These calculated values have been blurred a little, so none is exact

crystal; symmetry; case; method; remark; result
4H-carborundum; -; migration of the B_{C}–V_{C} pair, q = +1; approximate HSE; -; E_mig within the (0 0 1) plane 5 eV
bulk 2H-tungsten(IV) selenide; -; interstitial Co diffusion, q = +1, unpaired electrons: 2; approximate HSE; -; E_mig within the (0 0 1) plane 0.77 eV
wurtzite beryllia; -; interstitial P diffusion, q = +5; approximate r²SCAN; In r2SCAN another form that isn't compact lies up to 0.1 eV below the one that the barrier counts from; E_mig within the (0 0 1) plane 3.06 eV
CaF2; Fm-3m; Li migration by the interstitial mechanism, fluorite-type, charge +1; approximate HSE; -; migration energy (Em) for three-dimensional transport 1.19 eV
bixbyite scandium(III) oxide; -; interstitial Pd diffusion, q = +2, unpaired electrons: 2; approximate r²SCAN; "If the spin changes on the way, to 0 unpaired electrons, the barrier in r2SCAN could be as low as 1.37 eV; If the spin changes on the way, to 0 unpaired electrons, the barrier in HSE06 could be as low as 1.28 eV"; migration energy (Em) for three-dimensional transport 2.09 eV
β-gallia; -; migration of the F_{O}–V_{O} pair, q = +1; approximate r²SCAN; -; migration energy barrier along the [0 1 0] direction 3.77 eV
anatase titania; -; interstitial Cl diffusion, q = +1; approximate HSE; -; E_mig within the (0 0 1) plane 0.51 eV
SiGe; F-43m; Zr migration by the interstitial mechanism, ordered zinc-blende, charge 0, unpaired electrons: 2; approximate HSE; -; migration energy (Em) for three-dimensional transport 2.15 eV
Si; Fd-3m; Ti migration by the interstitial mechanism, diamond-cubic, charge 0, unpaired electrons: 2; approximate HSE; -; migration energy (Em) for three-dimensional transport 1.66 eV
gallium(III) nitride; -; interstitial Mo diffusion, q = +2, unpaired electrons: 2; approximate r²SCAN; -; E_mig within the (0 0 1) plane 1 eV
InP; F-43m; H migration by the interstitial mechanism, zinc-blende, charge +1; approximate r²SCAN; -; migration energy (Em) for three-dimensional transport 0.87 eV
zircon-type ZrSiO4; -; interstitial He diffusion, q = 0; approximate r²SCAN; -; migration energy barrier along the [0 0 1] direction 0.46 eV